Estimated by a model fitted to DFT

ML-r2SCAN+rVV10 predicts that rhombohedral TeO₃(011̄2) with a cubic SrTl(111) overlayer (remark: this method failed a lab check: work of separation) has a separation work of 4.23 J m-2.
ML-r2SCAN+rVV10 gives Im-3m W(100) on P63/mmc Ti(0001) a separation work of 5.64 J m-2.
ML-r2SCAN+rVV10 predicts that hexagonal V₂AlC(0001) with a cubic LaPd₃(111) overlayer has a separation work of 3.75 J m-2.
ML-r2SCAN+rVV10 predicts that cubic Fe₃O₄(111) with a hexagonal V₂GaC(0001) overlayer has a separation work of 3.94 J m-2.
ML-r2SCAN+rVV10 predicts that Ag(111) on NbB(010) (CrB structure) (remark: this method has passed no lab check, and failed one on pairs that react) has an ideal work of separation (W_sep) of 2.85 J m-2.
ML-r2SCAN+rVV10 gives cubic ZrMo₂(110) with a hexagonal ScB₂(101̄1) overlayer a separation work of 3.98 J m-2.
ML-r2SCAN+rVV10 gives monoclinic NbTe₂(201̄) with a tetragonal Hf₃Si₂(110) overlayer a separation work of 2.61 J m-2.
ML-r2SCAN+rVV10 gives tetragonal Ti₅Si₄(001) with a cubic NbRh₃(111) overlayer a separation work of 4.34 J m-2.
ML-r2SCAN+rVV10 predicts that cubic Na₂Se(111) with a cubic ScAl₃(100) overlayer (remark: this method failed a lab check: work of separation) has a separation work of 0.49 J m-2.
ML-r2SCAN+rVV10 predicts that P-31m InSiTe3(0001) on Fm-3m Rb2Te(111) has a separation work of 0.25 J m-2.
ML-r2SCAN+rVV10 gives W(100) [Pm3̄n] with a hexagonal C(0001) overlayer a separation work of 0.9 J m-2.
ML-r2SCAN+rVV10 gives triclinic Fe₃Al₂Si₃(001) with a hexagonal MnSb(101̄1) overlayer (remark: this method failed a lab check: work of separation) a separation work of 2.54 J m-2.
ML-r2SCAN+rVV10 predicts that cubic AlSb(110) with a tetragonal CoSn₂(100) overlayer (remark: this method failed a lab check: work of separation) has a separation work of 0.89 J m-2.
ML-r2SCAN+rVV10 predicts that rhombohedral Sb(0001) with a hexagonal Zn(0001) overlayer has a separation work of 0.55 J m-2.
ML-r2SCAN+rVV10 predicts that cubic Mg₂Si(110) with a tetragonal SnO₂(110) overlayer has a separation work of 1.78 J m-2.
ML-r2SCAN+rVV10 gives cubic Pd₃Sn(110) with a hexagonal Nb₃S₄(101̄0) overlayer a separation work of 1.94 J m-2.
ML-r2SCAN+rVV10 predicts that hexagonal Zr(101̄0) with a cubic RuAl(100) overlayer has a separation work of 5.75 J m-2.
ML-r2SCAN+rVV10 predicts that trigonal La₂O₃(011̄1) with a cubic FeRh(100) overlayer (remark: this method failed a lab check: work of separation) has a separation work of 1.83 J m-2.
ML-r2SCAN+rVV10 predicts that tetragonal Cu₂S(101) with a TaN(101̄1) [P6̄m2] overlayer (remark: this method failed a lab check: work of separation) has a separation work of 2.66 J m-2.
ML-r2SCAN+rVV10 predicts that P2/c ScNbO4(010) on Pna21 CdP2(010) has a separation work of 0.6 J m-2.
ML-r2SCAN+rVV10 predicts that cubic K(110) with a tetragonal Zr₃Ge(100) overlayer has a separation work of 0.9 J m-2.
ML-r2SCAN+rVV10 gives hexagonal Ho(0001) with a hexagonal Ti₃AlC₂(0001) overlayer a separation work of 3.16 J m-2.
ML-r2SCAN+rVV10 predicts that orthorhombic Pd₃B(001) with a cubic La(100) overlayer has a separation work of 3.22 J m-2.
ML-r2SCAN+rVV10 gives Mo(110) on O-ended PdCoO2(0001) (delafossite structure) (remark: this method has passed no lab check, and failed one on pairs that react) an ideal work of separation (W_sep) of 4.45 J m-2.
ML-r2SCAN+rVV10 predicts that tetragonal RuIn₃(001) with a cubic SrSe(100) overlayer has a separation work of 0.57 J m-2.
ML-r2SCAN+rVV10 gives Cmcm ZrSi2(010) on Fd-3m C(110) (remark: this method failed a lab check: work of separation) a separation work of 4.44 J m-2.
ML-r2SCAN+rVV10 gives tetragonal BPO₄(100) with a cubic NdTe(100) overlayer (remark: this method failed a lab check: work of separation) a separation work of 0.61 J m-2.
ML-r2SCAN+rVV10 predicts that cubic HfPdSn(110) with a hexagonal Ti₂InN(101̄0) overlayer (remark: this method failed a lab check: work of separation) has a separation work of 1.78 J m-2.
ML-r2SCAN+rVV10 predicts that orthorhombic AuSn₄(010) with a tetragonal TaRu(101) overlayer has a separation work of 2.59 J m-2.
ML-r2SCAN+rVV10 predicts that cubic HoHg(111) with a rhombohedral Y₂C(0001) overlayer has a separation work of 2.17 J m-2.
ML-r2SCAN+rVV10 predicts that orthorhombic PtGe₂(110) with a cubic Ti₃AlN(110) overlayer has a separation work of 4.3 J m-2.
ML-r2SCAN+rVV10 gives hexagonal YGa₂(101̄1) with a cubic Fe₃Al(110) overlayer a separation work of 2.79 J m-2.